Throughout this document, values are a machine-learned model's estimates of what the named functional would produce, not calculations or measurements. Some random noise has been added.

The table lists the ML-estimated r2SCAN minimum segregation energy (interface minus semiconductor interior, at the most favourable site) for the Ga-on-Si substitution at the interface between ZrMo2 and Si(001) (remark: an idealized interface) as -1.2 eV.
For a system consisting of the Mg_Si substitutional defect at the boundary between Si(001) and a film of Mo (remark: an idealized interface), the ML-estimated r2SCAN interface segregation energy (referenced to the dopant inside the semiconductor, negative if the best interface site attracts it) is -2.65 eV.
Result for Ni5Ga3 (relaxed from COD 1523251) on Si(111) with a single Fe interstitial at the interface (remark: an idealized interface), ML-estimated r2SCAN level, bulk-to-interface segregation energy: -2.1 eV.
The ML-estimated r2SCAN value of the dopant segregation energy for interstitial Al at the interface of amorphous In0.8Nb0.2O1.7 on Si(001) (remark: an idealized interface; a learned potential made the glass) is -3.5 eV.
Applied to interstitial Cl in the interfacial region of RhGe (MnP type)/Si(001) (remark: an idealized interface), ML-estimated r2SCAN gives the bulk-to-interface segregation energy as -2.1 eV.
